In place of calculations or measurements, all entries below give a machine-learned model's estimate of what the named method would yield. Some random noise has been added.

For the neutral-pair binding energy of a pair of adjacent defects in SiGe comprising an interstitial Zr atom and one C atom in place of a host Si atom, ML-HSE06 yields about 0.3 eV.
If ML-HSE06 is used for substitutional Re on the Si site as a nearest neighbour of the Mg-on-Si substitution in silicon, the resulting neutral-state binding energy is 1.2 eV.
Estimated binding energy (separated minus paired, all defects neutral) for the nearest-neighbour configuration of Ga at a site normally held by Ge and one Cd atom in place of a host Si atom in SiGe (F-43m) (ML-HSE06): 0.13 eV.
Our ML-HSE06 estimate of the capture energy (drop in energy on adding one neutral interstitial to the neutral cluster) for Mo at an interstitial site attached to a vacancy whose nearest neighbours include four Zn in Ge (Fd-3m) is 2.2 eV.
For reference, the ML-HSE06 pair binding strength (energy by which the neutral pair lies below its separate neutral constituents) for the nearest-neighbour configuration of one Sc atom in an interstitial position and Ba occupying one Si site in SiGe is 2.7 eV.
For the defect-pair binding energy for the B interstitial as a nearest neighbour of Ag occupying one Si site in SiGe, ordered as zinc blende (the real alloy is random) (remark: all defects neutral), the ML-HSE06 value is about 2.55 eV.
For a system consisting of silicon containing interstitial Ag attached to a vacancy with four Se on neighbouring lattice sites, the ML-HSE06 interstitial trapping energy (energy before capture minus energy after, neutral charge states throughout) is 1.63 eV.
ML-HSE06 predicts the pair stabilization energy (energy saved by combining two neutral defects into a neutral complex) for the nearest-neighbour pair of Cd on the Si sublattice and one La atom in place of a host Ge atom in SiGe, ordered as zinc blende (the real alloy is random) to be 1.5 eV.
Checked the ML-HSE06 neutral binding energy (referenced to the two isolated neutral defects, positive if pairing is favoured) for one F atom in an interstitial position in the first coordination shell of the F_i defect in SiGe (F-43m) and got about 0.7 eV.
ML-HSE06 puts the total association energy (energy released when the vacancy and all dopants come together, all species neutral) for a monovacancy with three B substituted in its first shell in Ge at 0.7 eV.
The binding energy (drop in energy from two distant neutral defects to one neutral pair) that ML-HSE06 assigns to a pair of adjacent defects in SiGe, ordered as zinc blende (the real alloy is random) comprising In substituting for Ge and a single B interstitial is 1.6 eV.
Evaluating the defect-pair binding energy for a pair of adjacent defects in germanium comprising a single Ag interstitial and Co at an interstitial site (remark: all defects neutral) with ML-HSE06 gives about 0.56 eV.
Question: For the Au interstitial adjacent to one La atom in place of a host Ge atom in SiGe, ordered as zinc blende (the real alloy is random), what is the pair stabilization energy (energy saved by combining two neutral defects into a neutral complex) in ML-HSE06? Answer: 2.2 eV.
The association energy (energy released on pairing, with all species neutral) that ML-HSE06 assigns to Na substituting for Ge as a nearest neighbour of the Au interstitial in SiGe is about 3.5 eV.
The entry for SiGe, ordered as zinc blende (the real alloy is random) containing the Sc_i defect and an extra Pd atom between lattice sites as nearest neighbours records the ML-HSE06 neutral binding energy (referenced to the two isolated neutral defects, positive if pairing is favoured) as 1.2 eV.
If ML-HSE06 is used for a pair of adjacent defects in SiGe comprising the Ca-on-Ge substitution and Zn at an interstitial site (remark: all defects neutral), the resulting defect-defect binding energy is about 2.66 eV.
